Surrogate-model predictions for real and hypothetical materials (not first-principles results).

Crystal & Space group & Case & Method & Remark & Result \\
\hline
AgTa0.75Sb0.25O3/KNb0.25Sb0.75O3 on PbSnO3(001) & - & - & an ML model of a dielectric-dependent hybrid+SOC & this method failed a lab check & electron barrier from the first layer into the second -1.39 eV \\
C$_{8}$H$_{8}$I$_{2}$NO$_{2}$Rh (001) & P$\bar{1}$, triclinic & from the bulk band edges & ML-HSE06 & - & ionization potential 5.75 eV \\
K$_{3}$SnF$_{7}$ & Cm, monoclinic & - & ML-r2SCAN & - & electron effective mass 0.75 m_e \\
Mg$_{3}$Ga$_{3}$N$_{5}$ & P$\bar{1}$, triclinic & - & ML-r2SCAN & without LO-TO splitting & highest zone-center phonon 746 cm-1 \\
Al1 B1 Be1 O4 & Cmcm, no. 63 & - & ML-r2SCAN, quasi-harmonic to first order & - & mean linear thermal expansion at 300 K by r2SCAN 4.8 10⁻⁶/K \\
amorphous La0.8Al0.2S1.29N0.14 on InGaP2 & - & - & ML-r2SCAN with hybrid band edges & a learned potential made the glass; this method failed a lab check & electron barrier 1.22 eV \\
La$_{4}$Zn$_{2}$Si$_{7}$Sb & Amm2, orthorhombic & - & ML-PBEsol & - & formation energy -0.61 eV/atom \\
Pd$_{13}$Mg$_{2}$ ($\bar{2}$11) & P$\bar{1}$, triclinic & - & ML-r2SCAN & - & surface energy 1.48 J/m2 \\